Estimates, from a fitted model

Columns: ML-estimated static dielectric constant; ML-estimated enthalpy of formation [eV/atom]
Al3EuCa4S10 (Cm, No. 8) = 11 -1.98
Ba2InNbLa0.0072Ti0.0288O6.054 = 31 -2.95
CoBa2Ge2S7 = 9 -1.24
Li2MnTe3 = 16 -0.74
Ba3NiPbO6 = 16 -2.19
PbCrMnO6 (P312, No. 149) = 27 -1.68
Hf3Fe3Ce2O13 = 24 -3.07
NiY0.12Bi1.88O4 = 27 -1.36
TlTaSiO6 = 24 -2.47
EuSbS4 = 15 -0.98
O2Sn0.69Zn0.31 = 12 -1.77
Ge0.03Si0.97O2 = 4.6 -3.11
Mg3NaAs3O11 = 8 -2.20
Ba2DyNbCe0.0153Ag0.0027O6.04 = 41 -3.42
Sm3LaCa4O10 = 22 -3.55
EuTaTiS6 = 36 -1.51
WMgCa2S6 = 14 -1.47
Ta2YCsO7 = 46 -3.20
NbO14P7 = 7.7 -2.25
Co2S2O = 12 -0.74
LiMgV0.94Sb0.06O4 = 9 -2.64
Nb2HfMgO8 (P2/c, No. 13) = 21 -3.21
ZnTiNa2O4 = 9 -2.46
Ni6GeO8 = 10 -1.40
Ga6Cd4SO12 = 8 -1.89
Ni4B6SeS12 (I-43m, No. 217) = 10 -0.53
GaCaSbSe5 = 22 -0.86
Ca5BaO6 = 15 -3.21
Cd2K6Te3Se14 = 11 -0.69
NbEuCa2O6 = 27 -3.36
LiMg0.88O4PSr0.12 = 7.4 -2.92
Be0.87Mg0.13O = 7.8 -3.11